Estimated by a model fitted to DFT

alpha-quartz SiO2 (space group P3221), C on Si's site next to Y on Si's site | ML-predicted HSE06 | stabilization energy of the pair in C_Si(+1) + Y_Si(+1) → C_Si–Y_Si(+2) 0.99 eV